## Ca6MnRhNi2 (space group R3, No. 146)
ML-DFT-r2SCAN results
predicted band gap E_g: 0.00 eV

## interface of AlP0.75As0.25 with ZnSe0.6875S0.3125 on a (001) In0.5625Al0.4375P substrate
ML-HSE06+SOC results
remark: this method failed a lab check
electron barrier from the first layer into the second layer: 0.23 eV

## BaCaNdGe4Ru2C(010) surface (space group Cmcm, No. 63)
ML-DFT-r2SCAN results
surface energy σ: 0.69 J/m^2

## Fm-3m PrH2(110) on Fm-3m Rb2O(110)
ML-r2SCAN+rVV10 results
remark: this method failed a lab check
work of separation per unit area: 1.10 J/m^2

## LiBi2VO6 (space group Cc, No. 9)
ML-DFT-r2SCAN results
ε_∞: 4.91

## Y2MnPt4Al3(101) surface (space group P-4m2, No. 115)
ML-DFT-r2SCAN results
E_vac − E_F: 3.59 eV

## Mn2Pt (space group P4/mmm, No. 123)
ML-DFT-r2SCAN results
plasma frequency ω_p: 3.68 eV

## B1 HoAs(100)/tetragonal AgLaOS(001) interface
ML-r2SCAN+rVV10 results
remark: this method failed a lab check
work of separation per unit area: 1.35 J/m^2

## 1L-Bi2Se3 in contact with Sb(01-12)
ML-r2SCAN+rVV10 results
unrelaxed work of separation W_sep: 0.34 J/m^2

## VSb2 deposited on GaAs(110)
ML-DFT-r2SCAN results
interfacial energy: 0.87 J/m^2

## W (space group Fm-3m), dilute Ag solute
ML-DFT-r2SCAN results
ΔH_sol (elemental solute reference): 2.60 eV

## Na2Ag2TeSeO6 (space group P212121, No. 19)
ML-DFT-HSE06 results
ε_∞: 3.39